Estimates, from a fitted model

Columns: ML-estimated ΔH_f [eV/atom]; ML-estimated Debye temperature [K]; ML-estimated heat conductivity [W/(cm K)]
Li₈TmSeN₃: -0.9 526 0.0265
CaIN: -1.1 201 0.0259
europium strontium oxide Eu₀.₉₂Sr₀.₀₈O: -3.1 342 0.0210
nickel iridium chloride NiIrCl₆: -0.72 185 0.0186
KBPS4F: -1.1 237 0.0132
vanadium selenide V₃Se₂: -0.70 341 0.055
potassium lead bromide K₂PbBr₆: -1.3 123 0.00478
potassium titanium oxide K₂Ti₅O₁₁: -3.1 544 0.0279